crystalline Mo3TiN4 on amorphous Al2O3 by ML-r2SCAN (remark: a learned potential made the glass; this method failed a lab check) => effective gate work function φm,eff 3.62 eV
crystalline MoTcC2 on amorphous HfO2 by ML-r2SCAN (remark: a learned potential made the glass; this method failed a lab check) => effective gate work function φm,eff 4.39 eV
interface between crystalline MoTiC2 and amorphous HfSiO4, with 7 interfacial O atoms per nm² by ML-r2SCAN (remark: a learned potential made the glass; this method failed a lab check) => effective gate work function φm,eff 4.65 eV
interface between Ag3Ta and amorphous SiO2 by ML-r2SCAN (remark: a learned potential made the glass; this method failed a lab check) => effective gate work function φm,eff 3.91 eV
interface between VLa and amorphous HfO2 by ML-r2SCAN (remark: a learned potential made the glass; this method failed a lab check) => effective gate work function φm,eff 3.29 eV
interface between crystalline Nb3WC4 and amorphous HfO2, with 4.5 interfacial O atoms per nm² by ML-r2SCAN (remark: a learned potential made the glass; this method failed a lab check) => effective gate work function φm,eff 4.12 eV
Sc3Sb on amorphous SiO2 by ML-r2SCAN (remark: a learned potential made the glass; this method failed a lab check) => effective gate work function φm,eff 3.42 eV
interface between Ti3Sb and amorphous HfSiO4, with 2 interfacial O atoms per nm² by ML-r2SCAN (remark: a learned potential made the glass; this method failed a lab check) => effective gate work function φm,eff 4.04 eV
largely disordered AlAu on amorphous ZrO2 with 2 O/nm² between them by ML-r2SCAN (remark: a learned potential made the glass; this method failed a lab check) => effective gate work function φm,eff 3.73 eV
interface between crystalline Ti3ZnN4 and amorphous Al2O3 by ML-r2SCAN (remark: a learned potential made the glass; this method failed a lab check) => effective gate work function φm,eff 3.49 eV
interface between crystalline Hf3TaN4 and amorphous Al2O3, with 2 interfacial O atoms per nm² by ML-r2SCAN (remark: a learned potential made the glass; this method failed a lab check) => effective gate work function φm,eff 4.51 eV
interface between Ir3In and amorphous ZrO2 by ML-r2SCAN (remark: a learned potential made the glass; this method failed a lab check) => effective gate work function φm,eff 4.38 eV